Machine-learning estimates (not first-principles results):

Task: estimate the ML model of a dielectric-dependent hybrid+SOC result for the β-(AlxGa1−x)2O3 (x = 0.25)/β-Al1.25In0.25Ga0.5O3 heterojunction (substrate: β-Al0.75In0.5Ga0.75O3(010)) (remark: this method failed a lab check).
Answer: band offset VBM(first layer) − VBM(second layer) 0.24 eV

Task: estimate the ML model of a dielectric-dependent hybrid+SOC result for the β-Ga2O3/β-(AlxGa1−x)2O3 (x = 0.125) heterojunction (substrate: β-Al0.75In0.25GaO3(010)) (remark: this method failed a lab check).
Answer: band offset VBM(first layer) − VBM(second layer) -0.04 eV

Q: What does an ML model of a dielectric-dependent hybrid+SOC give for the β-AlGaO3/β-Ga2O3 heterojunction (substrate: β-Al0.5In0.5GaO3(001)) (remark: this method failed a lab check)?
A: The band offset VBM(first layer) − VBM(second layer) is -0.09 eV.

Q: What does an ML model of a dielectric-dependent hybrid+SOC give for the Sr0.5Pb0.5Sn0.75Ti0.25O3/SrHfO3 heterojunction (substrate: KNbO3(001)) (remark: this method failed a lab check)?
A: The band offset VBM(first layer) − VBM(second layer) is 1.10 eV.